compound, method, remark, result
As₂Te₃(100) grown on Ba₃SiO₅(001), ML-r2SCAN+rVV10 with HSE06 band edges, -, valence band discontinuity ΔE_v (positive if higher in As₂Te₃) 0.63 eV
Na₂Se(111) grown on Si(110), ML-r2SCAN+rVV10 with HSE06 band edges, -, valence band discontinuity ΔE_v (positive if higher in Na₂Se) -0.75 eV
CdF₂(111) grown on YOF(0001), ML-r2SCAN+rVV10 with HSE06 band edges, -, valence band discontinuity ΔE_v (positive if higher in CdF₂) -2.14 eV
"K₃P(101̄0) grown on rhombohedral Ga₂O₃(011̄2), coincidence cell 2", ML-r2SCAN+rVV10 with HSE06 band edges, -, valence band discontinuity ΔE_v (positive if higher in K₃P) 3.69 eV
"K₂Te(110) grown on SiC₂N₄(100), coincidence cell 4", ML-r2SCAN+rVV10 with HSE06 band edges, -, valence band discontinuity ΔE_v (positive if higher in K₂Te) 1.76 eV
trigonal SiO₂(101̄0) grown on CaMoO₄(001), ML-r2SCAN+rVV10 with HSE06 band edges, -, valence band discontinuity ΔE_v (positive if higher in SiO₂) -0.26 eV
P63/m Ba4Ta2O9(10-10) on F-43m CdSe(110), ML-r2SCAN+rVV10 with HSE06 band edges, -, valence band discontinuity ΔE_v (positive if higher in Ba₄Ta₂O₉) -0.62 eV
CuAlTe₂(110) grown on BiSe₂(100), ML-r2SCAN+rVV10 with HSE06 band edges, -, valence band discontinuity ΔE_v (positive if higher in CuAlTe₂) 0.31 eV
SrTiN₂(001) grown on CsCl(110), ML-r2SCAN+rVV10 with HSE06 band edges, -, valence band discontinuity ΔE_v (positive if higher in SrTiN₂) 3.59 eV
CsS(010) grown on Pr₂O₂S(0001), ML-r2SCAN+rVV10 with HSE06 band edges, 4f levels left out, valence band discontinuity ΔE_v (positive if higher in CsS) 0.93 eV
cubic HfO₂(110) grown on InI(010), ML-r2SCAN+rVV10 with HSE06 band edges, -, valence band discontinuity ΔE_v (positive if higher in HfO₂) -2.82 eV
hexagonal GaN(112̄0) grown on InVO₄(011), ML-r2SCAN+rVV10 with HSE06 band edges, -, valence band discontinuity ΔE_v (positive if higher in GaN) 1.77 eV
SrCl₂(111) grown on CuGaS₂(110), ML-r2SCAN+rVV10 with HSE06 band edges, -, valence band discontinuity ΔE_v (positive if higher in SrCl₂) -2.78 eV
"MgCl₂(0001) grown on cubic GaN(110), coincidence cell 2", ML-r2SCAN+rVV10 with HSE06 band edges, -, valence band discontinuity ΔE_v (positive if higher in MgCl₂) -2.63 eV
SrGd₂O₄(001) grown on SiC₂N₄(110), ML-r2SCAN+rVV10 with HSE06 band edges, 4f levels left out, valence band discontinuity ΔE_v (positive if higher in SrGd₂O₄) 0.31 eV
Ba₄Ta₂O₉(0001) grown on MgGeAs₂(001), ML-r2SCAN+rVV10 with HSE06 band edges, -, valence band discontinuity ΔE_v (positive if higher in Ba₄Ta₂O₉) -1.95 eV
"TiS₃(001) grown on Si(111), coincidence cell 3", ML-r2SCAN+rVV10 with HSE06 band edges, -, valence band discontinuity ΔE_v (positive if higher in TiS₃) 0.09 eV
Cu₂CdSnTe₄(001) grown on Ca₃BiN(110), ML-r2SCAN+rVV10 with HSE06 band edges, -, valence band discontinuity ΔE_v (positive if higher in Cu₂CdSnTe₄) -0.72 eV
CuGaS₂(110) grown on Cu₂ZnSnS₄(100), ML-r2SCAN+rVV10 with HSE06 band edges, -, valence band discontinuity ΔE_v (positive if higher in CuGaS₂) -0.07 eV
trigonal GeO₂(101̄1) grown on InSe(0001) [P6₃/mmc], ML-r2SCAN+rVV10 with HSE06 band edges, -, valence band discontinuity ΔE_v (positive if higher in GeO₂) -3.24 eV
ZnPdF₆(011̄2) grown on tetragonal BaGeO₃(110), ML-r2SCAN+rVV10 with HSE06 band edges, -, valence band discontinuity ΔE_v (positive if higher in ZnPdF₆) -2.26 eV
KHoS₂(0001) grown on CaMg₂As₂(0001), ML-r2SCAN+rVV10 with HSE06 band edges, 4f levels left out, valence band discontinuity ΔE_v (positive if higher in KHoS₂) 0.42 eV
SrBi₂O₄(100) grown on SnO₂(110), ML-r2SCAN+rVV10 with HSE06 band edges, -, valence band discontinuity ΔE_v (positive if higher in SrBi₂O₄) 1.42 eV
"InGaO₃(112̄0) grown on cubic CdS(110), coincidence cell 2", ML-r2SCAN+rVV10 with HSE06 band edges, -, valence band discontinuity ΔE_v (positive if higher in InGaO₃) -1.27 eV